Predictions of a model fitted to DFT for possibly hypothetical materials (not first-principles results):

At the ML-r2SCAN+U level, MoCo6Mn3O12 [I-4, #82] shows an effective mass of holes of 6 mₑ. According to ML-r2SCAN, CrCa3N4 [Pmn21, #31] has an effective mass of holes of 2.6 mₑ. According to ML-r2SCAN+rVV10, ErCs2Cl3F2 [Pnnm, #58] has an effective mass of holes of 5 mₑ. According to ML-r2SCAN, ScAlB2O6 [P1, #1] has an effective mass of holes of 3.2 mₑ. According to ML-r2SCAN+rVV10, AlIn2SbSe6 [C2/c, #15] has an effective mass of holes of 1.3 mₑ. At the ML-r2SCAN+U level, CrSr3Te2O9 [C2/m, #12] shows an effective mass of holes of 4 mₑ. At the ML-r2SCAN level, Na2Er2O7B2 [P21/c, #14] shows an effective mass of holes of 7 mₑ. At the ML-r2SCAN+rVV10 level, PO4SeCl [P21/c, #14] shows an effective mass of holes of 4 mₑ. At the ML-r2SCAN+U level, InMoO4 [P-3m1] shows an effective mass of holes of 3 mₑ. At the ML-r2SCAN+rVV10 level, Na3KBr4 [Cmmm, #65] shows an effective mass of holes of 2.4 mₑ. At the ML-r2SCAN+rVV10 level, AuRbGeS3 [C2/m, #12] shows an effective mass of holes of 1.0 mₑ. At the ML-r2SCAN, averaged at 300 K, over all directions level, Ca10Te3S2O25 [P-1, #2] shows an average effective mass of holes of 10 mₑ. According to ML-r2SCAN, Sn2HfRa2BaO9 [Pm, #6] has an effective mass of holes of 2.2 mₑ. At the ML-r2SCAN+U level, MoCoCa2O6 [C2/m, #12] shows an effective mass of holes of 5 mₑ. At the ML-r2SCAN level, Ho4Ti2Ga3Sb3Pt6 [C2, #5] shows an effective mass of holes of 1.1 mₑ. At the ML-r2SCAN+rVV10 level, Au4I3Cl [Cmm2] shows an effective mass of holes of 0.6 mₑ.